# A fitted model's guesses (not first-principles results)

When orthorhombic C8H2Ni2O6 (Immm) is calculated with ML-r2SCAN+rVV10 shifted to the HSE06 gap, the direct-transition absorption onset at α = 1 × 10⁴ cm⁻¹ is 3.3 eV.